Au2H5NO (space group R3c)
functional: ML-r2SCAN+rVV10
hole effective mass mh*: 0.58 mₑ

ruthenium (space group P6_3/mmc), dilute Se solute
functional: ML-r2SCAN
solution energy relative to the elemental solute: 1.92 eV